Estimates, from a fitted model

# ML-estimated total thermal conductivity [W/(m K)]; ML-estimated volume per atom [Å³ per atom]; ML-estimated Debye temperature θ_D [K]; ML-estimated polycrystalline shear modulus [GPa]
Er2Hf2O7 | 1.8 12.87 458 97
Sr2CaGa2P4 | 1.8 23.5 326 34.1
DyCd4SiS4 | 1.1 22.9 233 23.5
CoSnPt | 13 15.55 268 57
MnGe2 | 11 15.04 390 60
NiGe3 | 29 16.11 358 53
FeMn3 | 13 12.17 426 73
CsRb2I3 | 0.9 49.2 111 5.6
Fe2BaSi | 3.6 20.7 271 31.0
Sr3Eu4O9 | 3.0 15.89 353 53
ZrAlSn (F-43m) | 17 20.6 348 60
SmCe0.057La0.893Sb | 3.5 31.0 205 30.9
Cu3NbS3.66Se0.34 | 3.1 20.4 289 25.9
SrSnBiS3F | 0.73 23.8 220 22.2
Cu3NbS3.31Se0.69 | 2.9 20.5 285 26.8
SrSnAg2Se4 | 0.49 26.5 164 14.3
Ag7S4 | 0.43 18.97 178 16.6
Ca6Cd4SO12 | 2.1 13.85 409 45.4
SmSbSe2O | 1.5 22.6 214 28.2
Mn0.97Fe0.02Zn0.0001Mg0.0049CO3 | 4.6 10.28 522 47.0
BaFeS2 | 1.7 24.5 262 23.5
Sm2Hf2Se7 | 0.8 24.7 224 32.7
Na3CoF6 | 2.3 12.33 395 23.5
cubic Si0.3Ge2.7N3.71O0.22 (Fd-3m) | 18 10.76 698 137